Estimates for ideal, clean interfaces

According to estimated r2SCAN+rVV10, Cu (111) deposited on TlBiTe2 (0001) (remark: this method failed a lab check: work of separation) has a work of separation W_sep of 0.75 J/m^2.

At the estimated r2SCAN+rVV10 level, Pm-3m CsBr(110) on P41212 SiO2(100) shows a work of separation W_sep of 1.16 J/m^2.